MgRh₂B₂ in P1, #1; ML-DFT (r2SCAN); optical reflectivity R at 550 nm: 47.4 %
Sn₂Mg₂O₃ in C2/m, #12; ML-DFT (r2SCAN); optical reflectivity R at 550 nm: 51.3 %
Mg6Ni2Rh in Immm; ML-DFT (r2SCAN); optical reflectivity R at 550 nm: 58.6 %
CuPtBi₄ in P2₁/c, #14; ML-r2SCAN+rVV10; optical reflectivity R at 550 nm: 67.7 %
La₂AlSi₃ in Imm2, #44; ML-DFT (r2SCAN); optical reflectivity R at 550 nm: 48.2 %
Sr2Zn4In3Fe in P-4m2; ML-DFT (r2SCAN); optical reflectivity R at 550 nm: 58.3 %
YAl₈Fe₃Cu₁₀ in I4/mmm, #139; ML-DFT (r2SCAN); optical reflectivity R at 550 nm: 55.1 %
PdPtBi₄ in P2₁/c, #14; ML-r2SCAN+rVV10; optical reflectivity R at 550 nm: 66.6 %
Pt₂ZnB in R3m, #160; ML-DFT (r2SCAN); optical reflectivity R at 550 nm: 49.9 %
La₆Ag₂Zn in P-3m1, #164; ML-DFT (r2SCAN); optical reflectivity R at 550 nm: 66.0 %
Mn₄Pd in Immm, #71; ML-DFT (r2SCAN); optical reflectivity R at 550 nm: 51.1 %
CuHfS2 in P63/mmc; ML-DFT (r2SCAN); optical reflectivity R at 550 nm: 31.2 %